Estimates from a network trained on simulations for possibly hypothetical materials

Within ML-r²SCAN, a (011)-oriented B4 Dy1 O1 surface (P2₁/c) is found to have a vacuum work function of 4.03 eV.
Within ML-r2SCAN+rVV10, a (101)-oriented At4 Si1 Sr4 surface (C2/m) is found to have an IP of 3.43 eV.
the BaHf₀.₂₅Ge₀.₇₅O₃/LaAl₀.₇₅Lu₀.₂₅O₃ heterojunction, strained to YGa₀.₂₅Lu₀.₇₅O₃ (001) was studied in an ML model of a dielectric-dependent hybrid + spin-orbit coupling (remark: this method failed a lab check), where its valence-band offset (BaHf₀.₂₅Ge₀.₇₅O₃ minus LaAl₀.₇₅Lu₀.₂₅O₃) equals -0.35 eV.
Within ML-r2SCAN with HSE06 band edges, selenium-site nitrogen in Bi1 Rh1 Se1 (P2₁3) (remark: further charges may be stable) is found to have a (0/-) level relative to the valence band maximum of 0.53 eV.
Within ML-r2SCAN+rVV10, melt-quenched amorphous Zn₃₁.₈Sn₈.₁Bi₄.₉O₅₅.₃ (remark: a learned potential made the glass) is found to have a material density of 6.35 g/cm^3.
Within ML-r²SCAN, a (112)-oriented B1 Ta1 W2 surface (Cmcm) is found to have a vacuum work function of 4.51 eV.
Within ML-r2SCAN+rVV10, Cs3La3Ce2S4 (Cm) is found to have a plasma frequency of 1.39 eV.
Within ML-r²SCAN, the (112) surface of ZnSiP2 (P-4m2) is found to have an IP of 5.54 eV.
Cu(001) on YOF(0001) (rhombohedral oxyfluoride structure) was studied in ML-r2SCAN+rVV10 (remark: this method failed a lab check), where its interfacial work of separation equals 0.48 J/m2.
melt-quenched amorphous Y₂₇.₁La₁₁.₁Ga₆.₂O₃₃.₃N₂₂.₂ was studied in ML-r²SCAN (remark: a learned potential made the glass), where its ε(0) equals 22.2.
Within ML-r²SCAN, Cs4P2Se6·4H2O (Cmce) is found to have an effective hole mass of 3.22 mₑ.
Within ML-r²SCAN, amorphous Cr86B14 oxynitride with 81% N (remark: a learned potential made the glass) is found to have an ε(0) of 17.2.
Within ML-HSE06, N on P's site in Al4As3P (P63mc) (remark: further charges may be stable) is found to have a (0/-) level relative to the valence band maximum of 2.09 eV.
The (110) surface of Sb3O7F (Cmmm) was studied in ML-r²SCAN, where its surface energy σ equals 0.94 J/m2.
melt-quenched amorphous tungsten-gallium-nitrogen (55 at.% W, 32 at.% Ga and 13 at.% N, ρ = 1.539 g/cm³) was studied in ML-r2SCAN+rVV10 (remark: a learned potential made the glass), where its elastic modulus (E) equals 125 GPa.
melt-quenched amorphous Al₂₁.₇Zr₁₄Y₄.₂La₂.₅O₃₁.₁N₂₆.₅ was studied in ML-r2SCAN+rVV10 (remark: a learned potential made the glass), where its elastic modulus (E) equals 145 GPa.
Within an ML model of the study of a defect (r2SCAN, against HSE06's band edges), a sodium interstitial in Ag1 S1 Tl1 (Pnma) (remark: further charges may be stable) is found to have an E_form (mid-gap Fermi level, growth conditions favoring the defect) of 1.25 eV.
Ca3 Mg1 N6 Na2 Si2 (C2/m) was studied in ML-r²SCAN, where its effective hole mass equals 1.56 mₑ.
amorphous Sb15As26Se59 was studied in ML-r2SCAN+D3 (remark: a learned potential made the glass), where its formation energy equals -0.07 eV per atom.
Hf6 Li1 Mo2 (P6̄m2) was studied in ML-PBEsol, where its shear modulus of elasticity equals 47.9 GPa.
Within ML-r²SCAN, Hg6 Se7 Si2 (C2/m) is found to have a static dielectric constant ε0 of 18.4.
Within ML-r²SCAN, Ba2 O6 Se1 Zn1 (Fm3̄m) is found to have an estimated band gap of 0.48 eV.
Within ML-r2SCAN+U, Gd3AuO6 (Amm2) (remark: without LO-TO splitting) is found to have a maximum zone-center phonon frequency (no LO-TO splitting) of 632 cm-1.
BaMoO₃ (100) on a CuAu₃ (100) substrate was studied in ML-r2SCAN+rVV10 (remark: this method failed a lab check), where its interfacial work of separation equals 1.78 J/m2.